Estimates, from a fitted model

ML-estimated volume per atom [Å³]
CdC3NClO3 = 16.49
KHg4O5P3H4 = 16.59
Cs5Na6(BO2)11 = 14.21
Nd7Lu3Ge10H14 = 15.12
InCl3O6 = 16.87
BaYAlCuO5 = 12.50
Ni5Mo2N7 = 10.66
LiCoH4Br3O2 = 14.86
Ca4Co7As6 = 16.63
Ag2CsSe4Ta = 30.9
Na3Li2Nb5Ir3O21 = 11.31
MnScH4AlF6 = 11.02
Ca4BiB3O10 = 12.68
Zn3WO6 = 11.23
Cs2NaGaF6 = 17.18
Sr2YC2O6F3 = 12.67
C6IKNa6S4Se (P2_1/c) = 21.3
GaH3C2O5 = 10.76
K2IrI6 = 37.8
CrGaW2O8 = 10.66
Mn2PBrO4 = 14.43
Ca6BAs2NO13 = 13.29
SiSePtC3OH9 = 11.54
GeF5 = 14.95